Machine-learning estimates, not calculations

With estimated HSE06, we obtain for the As_Si-C_i pair in α-quartz SiO2 (remark: shallow levels aren't counted) a +3/+2 level, VBM-referenced of 0.64 eV. Calculations on Si_As bound to a nearest-neighbour As vacancy, q = 0 in GaAs (zinc-blende) with ML-r2SCAN yield a rate-limiting migration barrier of 2.5 eV.